Estimates for ideal, clean interfaces

{"formula": "TiAl(101) on Sr-ended SrZrO3(010) (orthorhombic perovskite structure)", "xc": "ML-r2SCAN+rVV10", "remark": "this method failed a lab check: a work of adhesion's change between two substrates", "ideal work of separation [J/m^2]": 1.09}
{"formula": "Ni(111) on GeO2(110) (rutile structure)", "xc": "ML-r2SCAN+rVV10", "remark": "this method failed a lab check: a work of adhesion's change between two substrates", "ideal work of separation [J/m^2]": 1.49}
{"formula": "hexagonal ScAl3C3(0001) with a hexagonal MoN(11-20) overlayer", "xc": "ML-r2SCAN+rVV10", "remark": "this method failed a lab check: work of separation", "ideal work of separation [J/m^2]": 2.19}
{"formula": "trigonal CaI2(0001) with a cubic Li(110) overlayer", "xc": "ML-r2SCAN+rVV10", "remark": "this method failed a lab check: work of separation", "ideal work of separation [J/m^2]": 0.21}
{"formula": "orthorhombic Ru2Si(010) with a cubic ZrB12(110) overlayer", "xc": "ML-r2SCAN+rVV10", "ideal work of separation [J/m^2]": 4.44}
{"formula": "Pm-3n Mo3Ge(110) on I4/mmm Pt2Si(112)", "xc": "ML-r2SCAN+rVV10", "ideal work of separation [J/m^2]": 4.23}
{"formula": "cubic LaPd3(110) with a cubic Pb(100) overlayer", "xc": "ML-r2SCAN+rVV10", "ideal work of separation [J/m^2]": 2.36}
{"formula": "CeO2(110) with an Al(001) overlayer", "xc": "ML-r2SCAN+rVV10", "remark": "this method failed a lab check: a work of adhesion's change between two substrates", "ideal work of separation [J/m^2]": 1.69}
{"formula": "cubic Gd2Sn2O7(110) with a cubic PbF2(110) overlayer", "xc": "ML-r2SCAN+rVV10", "ideal work of separation [J/m^2]": 0.84}
{"formula": "cubic MgS(100) with a cubic Na2Te(111) overlayer", "xc": "ML-r2SCAN+rVV10", "ideal work of separation [J/m^2]": 0.26}
{"formula": "CaWO4(112) with a Re(0001) overlayer", "xc": "ML-r2SCAN+rVV10", "remark": "this method failed a lab check: a work of adhesion's change between two substrates", "ideal work of separation [J/m^2]": 0.93}
{"formula": "cubic NiSi2(110) with a cubic HoHg(100) overlayer", "xc": "ML-r2SCAN+rVV10", "ideal work of separation [J/m^2]": 3.1}